Machine-learning estimates, not calculations

* monoclinic HfO2, Cu interstitial adjacent to a F interstitial: surrogate DFT-HSE06 (remark: shallow levels aren't counted) transition level below conduction band (0/-2) 0.63 eV